Ti<sub>2</sub>Ta<sub>6</sub>MoSn<sub>3</sub> in Cccm was studied in ML-r2SCAN, where its bulk modulus B<sub>0</sub> equals 170 GPa. the AgTaO<sub>3</sub>/LaYO<sub>3</sub> interface on a (001) PrScO<sub>3</sub> substrate was studied in an ML model of a dielectric-dependent hybrid with spin–orbit coupling (remark: this method failed a lab check), where its valence band offset ΔE<sub>v</sub> (positive if lower in LaYO<sub>3</sub>) equals 0.70 eV. Within ML-r2SCAN, the (Co_As + As_Co) defect complex in Co<sub>2</sub>AsAu in Fm-3m (charge: 0) is found to have an energy required to interchange two atoms on nearby lattice sites of 1.98 eV. ZnS(110) with a Pd<sub>2</sub>Ga overlayer was studied in ML-r2SCAN, where its interfacial energy per unit area (γ<sub>int</sub>) equals 1.24 J m⁻². Within ML-r2SCAN, a neutral La-site vacancy in LaNiSi in Pnma (La-rich) is found to have a formation enthalpy of 3.00 eV. amorphous As34Sb18Ge13Te17Se18 was studied in ML-r2SCAN+D3 (remark: a learned potential made the glass), where its ΔE<sub>f</sub> equals 0.03 eV/atom. Within an ML model of a learned potential, germanium-arsenic-sulfur glass (17 at.% Ge, 25 at.% As and 58 at.% S) is found to have a mass density (ρ) of 2.86 g/cc. nickel-zirconium-titanium-niobium glass (58 at.% Ni, 22 at.% Zr, 12 at.% Ti and 8 at.% Nb) was studied in ML-r2SCAN (remark: a learned potential made the glass; the modulus is about 15% above a fully relaxed glass's), where its elastic modulus equals 106 GPa. Within ML-r2SCAN, quasi-harmonic to first order, ZrS in P-6m2 is found to have an α<sub>V</sub>/3 at room temperature (r2SCAN) of 7.4 10⁻⁶/K. Within ML-r2SCAN+rVV10, a neutral Ag vacancy in NaAgTe2 in P21/c (Ag-rich) is found to have a formation enthalpy of 0.44 eV. ordered GaGeTe<sub>0.5</sub>Se<sub>0.5</sub> in R3m was studied in ML-r2SCAN and r2SCAN+rVV10, where its total (electronic + ionic) dielectric constant equals 11.7. Within ML-r2SCAN with HSE06 band edges, S replacing F in NH<sub>4</sub>CsF<sub>2</sub> in Pnma (remark: further charges may be stable) is found to have an acceptor ionization energy (0/-) of 4.33 eV. LaGa(PO<sub>4</sub>)<sub>2</sub> in P-3 was studied in ML-r2SCAN, where its effective mass of a hole (m*<sub>h</sub>) equals 2.59 m_e. ZnGa<sub>2</sub>O<sub>4</sub>(110) on CdTe(111)B was studied in ML-r2SCAN+rVV10 (remark: this method failed a lab check), where its W<sub>sep</sub> equals 0.82 J m⁻². the In<sub>x</sub>Al<sub>1−x</sub>N (x = 0.25)/Al<sub>x</sub>Ga<sub>1−x</sub>N (x = 0.875) interface on a (10−10) Al<sub>0.4375</sub>Ga<sub>0.5625</sub>N substrate was studied in ML-HSE06 with spin–orbit coupling (remark: this method failed a lab check), where its valence band offset ΔE<sub>v</sub> (positive if lower in Al<sub>0.875</sub>Ga<sub>0.125</sub>N) equals 0.48 eV. TcO(PO4) in P4/n was studied in ML-G0W0 with spin-orbit coupling, where its estimated bandgap equals 2.63 eV.